These calculated values have been blurred a little, so none is exact

At the approximate r2SCAN level, interstitial As [-1] in SnO in P4/nmm (tetragonal) shows a diffusion barrier (within the (0 0 1) plane) of 0.67 eV.

According to approximate r2SCAN, mobile interstitial Ru with charge +4 in LiTaO3 in R3c (rhombohedral, unpaired electrons: 2) (remark: In r2SCAN the search met a form with two or more host atoms on other elements' sites, 1.9 eV under the path's top) has a long-range migration barrier (in all three dimensions) of 2.99 eV.

According to approximate HSE06, mobile interstitial C in the +4 charge state in Y2O3 (bixbyite) has a migration enthalpy (in all three dimensions) of 1.98 eV.

At the approximate HSE06 level, interstitial Be atoms [+2] in bulk 2H-MoS2 shows a migration barrier (within the (0 0 1) plane) of 0.81 eV.

At the approximate r2SCAN level, substitutional Pt on the Ta sublattice diffusing with a Ta vacancy in TaC in Fm-3m (rock-salt) (remark: The search reached its limit of time before it had tried every likely hop, so a lower path is likelier than usual; The lowest form has the vacancy as far from the guest as the definition allows, so they may repel, and be kept together only by the definition) shows a long-range migration barrier (in all three dimensions) of 4.26 eV.

At the approximate r2SCAN level, interstitial Au diffusion in BN in P63/mmc (hexagonal, charge +1) shows a kinetic barrier to long-range diffusion (within the (0 0 1) plane) of 0.2 eV.

According to approximate HSE06, Ti interstitial, q = +3 in GaN (wurtzite, unpaired electrons: 1) has a rate-limiting migration barrier (within the (0 0 1) plane) of 1.8 eV.

At the approximate r2SCAN level, N on the C site paired with a C vacancy carrying total charge +2 in SiC (3C, unpaired electrons: 1) shows a migration barrier (in all three dimensions) of 4.81 eV.